Learned estimates of DFT results for real and hypothetical materials (not calculations):

Compound	Space group	Theory	mh* [mₑ]
NaLi3BaAl6O12	#1	ML-DFT (r2SCAN)	7.5
Zn2NiRuW3O12	#81	ML-r2SCAN+U	6.2
Ca2Tb2Se5	P-3m1	ML-r2SCAN+rVV10	0.79
AlGeSe3	#148	ML-r2SCAN+rVV10	0.89
Ag2Sb2S5	P-1	ML-DFT (r2SCAN)	0.85
C18H15BrNbO3P	#2	ML-r2SCAN+rVV10	13.8
MgNiP4O12	#15	ML-r2SCAN+U	11.2
Zn(AlH4)2	#70	ML-DFT (r2SCAN)	1.25